SrBaLu4O8 (Pmc21)
functional: ML-PBE0
electronic dielectric constant: 3.76

CaB$_{2}$C$_{8}$ (#79)
functional: ML-r²SCAN
electronic dielectric constant: 10.3

RbAcCr$_{2}$O$_{8}$ (#164)
functional: ML-r²SCAN
electronic dielectric constant: 2.91

Lu$_{10}$O$_{12}$(SeO$_{4}$)$_{3}$ (#5)
functional: ML-HSE
electronic dielectric constant: 3.53

Mg$_{4}$Zn$_{9}$In$_{2}$S$_{16}$ (#9)
functional: ML-r²SCAN
ion-clamped dielectric constant (r²SCAN): 5.00

SrMg$_{2}$Se$_{3}$ (#71)
functional: ML-HSE
electronic dielectric constant: 5.35

Li2HgGeO4 (I-42m)
functional: ML-r²SCAN
electronic dielectric constant: 4.01

MgAl$_{4}$As$_{4}$Te (#4)
functional: ML-r²SCAN
ion-clamped dielectric constant (r²SCAN): 7.63

Hf$_{7}$SnMo$_{4}$O$_{16}$(PO$_{4}$)$_{8}$ (#1)
functional: ML-r²SCAN
ion-clamped dielectric constant (r²SCAN): 3.00

InWO$_{4}$ (#164)
functional: ML-r²SCAN
ion-clamped dielectric constant (r²SCAN): 3.50

Ba$_{2}$CaRhO$_{6}$ (#225)
functional: ML-r2SCANh
electronic dielectric constant: 6.35

AlV$_{4}$Co$_{3}$O$_{16}$ (#16)
functional: ML-r²SCAN
ion-clamped dielectric constant (r²SCAN): 5.92

Na$_{2}$SbO$_{2}$(PO$_{4}$) (#62)
functional: ML-r²SCAN
ion-clamped dielectric constant (r²SCAN): 2.67

MgCrO(PO4) (C2/c)
functional: ML-HSE
electronic dielectric constant: 3.28

CdZn$_{4}$Te$_{4}$S (#44)
functional: ML-r2SCAN and r2SCAN+rVV10
electronic dielectric constant: 7.39

NaB3H8 (Pmn21)
functional: ML-r2SCAN and r2SCAN+rVV10
electronic dielectric constant: 2.61

Sc$_{2}$CdGeS$_{4}$O$_{14}$ (#156)
functional: ML-r2SCANh
electronic dielectric constant: 3.03

HfGaPSe$_{2}$S (#60)
functional: ML-HSE06, on the structure from r2SCAN+rVV10
ε$_{∞}$ (HSE06): 8.5

Li$_{5}$Mg$_{2}$TaNbVO$_{12}$ (#1)
functional: ML-r²SCAN
electronic dielectric constant: 4.16

BaMn(AsO$_{4}$)$_{2}$ (#12)
functional: ML-HSE
electronic dielectric constant: 3.65

AgThN$_{4}$H$_{4}$ (#2)
functional: ML-r2SCAN and r2SCAN+rVV10
electronic dielectric constant: 4.49

Lu$_{3}$Sb$_{5}$O$_{12}$ (#217)
functional: ML-r²SCAN
ion-clamped dielectric constant (r²SCAN): 4.73

CaSn$_{2}$O$_{5}$ (#55)
functional: ML-r²SCAN
ion-clamped dielectric constant (r²SCAN): 3.77

Ac$_{2}$MgTiO$_{6}$ (#148)
functional: ML-r²SCAN
ion-clamped dielectric constant (r²SCAN): 4.71

Mg$_{2}$Ba$_{2}$TeSe$_{3}$ (#5)
functional: ML-r2SCAN and r2SCAN+rVV10
electronic dielectric constant: 4.96

Zn$_{4}$Hg$_{4}$Te$_{7}$Se (#31)
functional: ML-r2SCAN and r2SCAN+rVV10
electronic dielectric constant: 9.9

Ag2RhF8 (C2/m)
functional: ML-r2SCAN0
electronic dielectric constant: 3.94

brownmillerite Ba$_{2}$In$_{2}$O$_{5}$
functional: ML-HSE06, on the structure from r2SCAN+rVV10
ε$_{∞}$ (HSE06): 3.93

TaRhO$_{4}$ (#141)
functional: ML-r²SCAN
ion-clamped dielectric constant (r²SCAN): 7.76

TlAl$_{2}$As$_{3}$ (#36)
functional: ML-r2SCAN and r2SCAN+rVV10
electronic dielectric constant: 10.7

ZnPdTeSe$_{6}$ (#150)
functional: ML-r²SCAN
ion-clamped dielectric constant (r²SCAN): 18.5

CaLaNiNbO$_{6}$ (#12)
functional: ML-HSE06, on the structure from r2SCAN+U
electronic dielectric constant: 4.54